Estimates for ideal, clean interfaces

Compound  Functional  Ideal work of separation [J/m2]
barium orthoplumbate (001) (I4/mmm)/lithium bromide (100) (Fm-3m)  ML-r²SCAN+rVV10  0.46